Task: estimate the ML-r2SCAN meta-GGA result for the (110) facet of Nb1 Ru1 Sb1 [F-43m] (from the bulk band edges).
Answer: electron affinity 3.7 eV

Task: estimate the ML-r2SCAN shifted to the HSE06 gap result for Na2CeCu2S4 [C2/m].
Answer: efficiency of an ideal solar cell 0.5 μm thick by direct absorption 25 %

Q: What does ML-r2SCAN meta-GGA give for Fr3 K2 La1 O12 [C2/c]?
A: The electron mass (along c) is 9 m_e.

Task: estimate the ML-r2SCAN+U shifted to the HSE06 gap result for Ba4 Cr1 O12 Sn3 [Im-3m].
Answer: refractive index at long wavelengths 2.1